Estimated by a model fitted to DFT

We ran estimated HSE06 on the Ni_Al-Si_La pair in rhombohedral LaAlO3 [R-3c] (remark: shallow levels aren't counted) and found that its location of ε(+3/+2) above the valence band edge is 0.27 eV.

We ran ML-HSE06 on interstitial C beside a vacancy on the Si site in α-quartz SiO2 (remark: shallow levels aren't counted) and found that its -1/-2 charge-state transition energy above the VBM is 4.91 eV.

When P on the Hf sublattice paired with one Mg atom in place of a host Hf atom at nearest-neighbour distance in monoclinic HfO2 is calculated with ML-predicted HSE06 (remark: shallow levels aren't counted), the ε(-3/-5) referenced to the valence band edge is 5.51 eV.

When Li at a site normally held by C with Sc substituting for C as its nearest neighbour in diamond is calculated with surrogate HSE06 (remark: shallow levels aren't counted), the thermodynamic -1/-2 level above the valence band is 3.4 eV.

We ran estimated HSE06 on a nearest-neighbor pair of substitutional Ti on the Hf sublattice and a Sb_Hf substitution in hafnon, HfSiO4 (remark: shallow levels aren't counted) and found that its thermodynamic -2/-3 level above the valence band is 6.56 eV.

When B on Si's site next to La on Si's site in β-Si3N4 [P63/m] is calculated with ML-estimated HSE06 (remark: shallow levels aren't counted), the -1/-2 charge-state transition energy above the VBM is 2.37 eV.

When a complex of a Cu atom occupying an In site and an extra, interstitial Co atom in bixbyite In2O3 is calculated with estimated HSE06 (remark: shallow levels aren't counted), the +2/+1 level relative to the VBM is 0.49 eV.

We ran ML-predicted HSE06 on the nearest-neighbour pair of S at a site normally held by N and substitutional F on the N site in BN [F-43m] (remark: shallow levels aren't counted) and found that its transition level above valence band (0/-1) is 4.81 eV.